Mg$_{2}$Sn$_{2}$As$_{3}$P (space group #5)
functional: ML-r2SCANh
remark: without LO-TO splitting
highest phonon wavenumber at q = 0 (without LO–TO splitting): 340 cm⁻¹

β-In$_{0.25}$Ga$_{1.75}$O$_{3}$/β-Al$_{0.25}$In$_{0.5}$Ga$_{1.25}$O$_{3}$ heterojunction, strained to β-AlGaO$_{3}$ (001)
functional: an ML model of a dielectric-dependent hybrid+SOC
remark: this method failed a lab check
electron barrier from β-In$_{0.25}$Ga$_{1.75}$O$_{3}$ into β-Al$_{0.25}$In$_{0.5}$Ga$_{1.25}$O$_{3}$: -0.07 eV

C$_{4}$H$_{16}$B$_{5}$NO$_{11}$(100) (space group #1), from the bulk band edges
functional: ML-DFT-r2SCAN
E$_{vac}$ − E$_{VBM}$: 7.05 eV

NiAl(110) on top of LaOCl(001) (matlockite type)
functional: ML-r2SCAN+rVV10
remark: this method failed a lab check
work of interfacial separation per unit area: 0.26 J/m²

UHfNb$_{2}$C$_{4}$(11$\bar{2}$0) (space group #160)
functional: ML-DFT-r2SCAN
H adsorption energy (r2SCAN): -0.82 eV

Ag2Au2Se3S (space group C2)
functional: ML-DFT-r2SCAN
remark: without LO-TO splitting
highest phonon wavenumber at q = 0 (without LO–TO splitting): 318 cm⁻¹

Tl$_{2}$U$_{2}$S$_{5}$ (space group #64)
functional: ML-r2SCAN+rVV10
average electron effective mass: 8.0 m_e

a-Al$_{2}$O$_{3}$-Li$_{2}$O-SiO$_{2}$ (24.8 mol% Li$_{2}$O and 9.5 mol% SiO$_{2}$, balance Al$_{2}$O$_{3}$)
functional: ML-r2SCAN+rVV10
remark: a learned potential made the glass
density: 2.78 g/cm^3